Estimated by a model fitted to DFT

{"compound": "P2/c MgWO4(010) on Fm-3m LiI(100)", "method": "estimated r2SCAN+rVV10", "work of separation [J/m²]": 0.3}
{"compound": "P4mm BaTiO3(100) on Pm-3m TlCl(110)", "method": "estimated r2SCAN+rVV10", "work of separation [J/m²]": 0.7}
{"compound": "orthorhombic Ca₃SiO(001)/cubic K₂PdCl₆(110) stack", "method": "estimated r2SCAN+rVV10", "work of separation [J/m²]": 2}
{"compound": "In(101)/YAlO₃(001) (orthorhombic perovskite structure)", "method": "estimated r2SCAN+rVV10", "remark": "this method failed a lab check: a work of adhesion's change between two substrates", "work of separation [J/m²]": 0.8}
{"compound": "Ce(001) on TaN-ended TaN(11−21) (ε-TaN structure)", "method": "estimated r2SCAN+rVV10", "remark": "this method has passed no lab check, and failed one on pairs that react", "work of separation [J/m²]": 3.2}
{"compound": "orthorhombic SrSn(001)/fcc Cu(111) stack", "method": "estimated r2SCAN+rVV10", "work of separation [J/m²]": 1.7}
{"compound": "trigonal Co₂AlSi₂(0001)/rhombohedral RbErS₂(0001) stack", "method": "estimated r2SCAN+rVV10", "remark": "this method failed a lab check: work of separation", "work of separation [J/m²]": 0.4}
{"compound": "cubic DyH₂(111)/hexagonal ZnS(10-10) [4H polytype] stack", "method": "estimated r2SCAN+rVV10", "remark": "this method failed a lab check: work of separation", "work of separation [J/m²]": 1.2}
{"compound": "Fm-3m Rh(100) on Pnma Pd3B(001)", "method": "estimated r2SCAN+rVV10", "work of separation [J/m²]": 3.9}
{"compound": "Im-3m Cr(100) on Fm-3m PtSn2(110)", "method": "estimated r2SCAN+rVV10", "work of separation [J/m²]": 2.4}
{"compound": "R-3m KDyS2(0001) on R-3m RbLuSe2(11-20)", "method": "estimated r2SCAN+rVV10", "work of separation [J/m²]": 0.4}
{"compound": "orthorhombic BaPd(010)/monoclinic Al₂O₃(100) stack", "method": "estimated r2SCAN+rVV10", "remark": "this method failed a lab check: work of separation", "work of separation [J/m²]": 0.5}
{"compound": "Fm-3m Ir(100) on F-43m NiMnSb(110)", "method": "estimated r2SCAN+rVV10", "work of separation [J/m²]": 4.3}
{"compound": "monoclinic HfTe₃(001)/bcc Ta(100) stack", "method": "estimated r2SCAN+rVV10", "work of separation [J/m²]": 2.6}
{"compound": "tetragonal HfH₂(112)/orthorhombic AlGaN₂(010) [wurtzite (10-10)] stack", "method": "estimated r2SCAN+rVV10", "remark": "this method failed a lab check: work of separation", "work of separation [J/m²]": 3.2}
{"compound": "I41md NbP(103) on P63/mmc Hf(0001)", "method": "estimated r2SCAN+rVV10", "work of separation [J/m²]": 4.1}
{"compound": "bcc Na(110)/rhombohedral SrSn₂As₂(0001) stack", "method": "estimated r2SCAN+rVV10", "work of separation [J/m²]": 0.6}
{"compound": "rhombohedral RbHoO₂(10-14)/trigonal SnSe₂(0001) stack", "method": "estimated r2SCAN+rVV10", "work of separation [J/m²]": 0.4}
{"compound": "C2/m NbAs2(20-1) on I4/m Nb4N5(100)", "method": "estimated r2SCAN+rVV10", "work of separation [J/m²]": 1.8}
{"compound": "bcc Li(110)/tetragonal BiOBr(001) stack", "method": "estimated r2SCAN+rVV10", "remark": "this method failed a lab check: work of separation", "work of separation [J/m²]": 0.8}
{"compound": "Zr(0001)/MgF₂(100) (rutile structure)", "method": "estimated r2SCAN+rVV10", "remark": "this method failed a lab check: a work of adhesion's change between two substrates", "work of separation [J/m²]": 0.9}
{"compound": "Fd-3m Bi2Ir2O7(111) on C2/c YNbO4(22-1)", "method": "estimated r2SCAN+rVV10", "remark": "this method failed a lab check: work of separation", "work of separation [J/m²]": 1.6}
{"compound": "Fd-3m Y2Ti2O7(100) on Fm-3m NaF(100)", "method": "estimated r2SCAN+rVV10", "work of separation [J/m²]": 0.4}
{"compound": "orthorhombic TlF₃(010)/orthorhombic FeSe₂(001) stack", "method": "estimated r2SCAN+rVV10", "work of separation [J/m²]": 1.4}
{"compound": "Ag(001) on ReO3(110) (rhenium trioxide structure)", "method": "estimated r2SCAN+rVV10", "remark": "this method has passed no lab check, and failed one on pairs that react", "work of separation [J/m²]": 0.8}
{"compound": "tetragonal TiAlN₂(110) [rock salt (100)]/cubic SrO(100) stack", "method": "estimated r2SCAN+rVV10", "remark": "this method failed a lab check: work of separation", "work of separation [J/m²]": 0.8}
{"compound": "orthorhombic SrRuO₃(100)/cubic MgAl₂O₄(110) stack", "method": "estimated r2SCAN+rVV10", "remark": "this method failed a lab check: work of separation", "work of separation [J/m²]": 2.9}
{"compound": "tetragonal CuInSe₂(110)/zircon-type CaCrO₄(101) stack", "method": "estimated r2SCAN+rVV10", "work of separation [J/m²]": 0.5}
{"compound": "cubic LuMg(110)/hexagonal V₂AlC(0001) stack", "method": "estimated r2SCAN+rVV10", "work of separation [J/m²]": 3.3}
{"compound": "orthorhombic HfSi(001)/hexagonal Pm(0001) stack", "method": "estimated r2SCAN+rVV10", "work of separation [J/m²]": 2.5}
{"compound": "cubic LaSb(100)/orthorhombic Co₂Si(001) stack", "method": "estimated r2SCAN+rVV10", "work of separation [J/m²]": 2.1}
{"compound": "rhombohedral Pt₂Te₃(0001)/trigonal Pr₂O₂Se(0001) stack", "method": "estimated r2SCAN+rVV10", "remark": "this method failed a lab check: work of separation", "work of separation [J/m²]": 0.6}